Estimated by a model fitted to DFT

crystal; functional; work of separation per unit area [J/m^2]
Fd-3m Si(111) on R-3m RbDyO2(10-14); estimated r2SCAN+rVV10; 1.43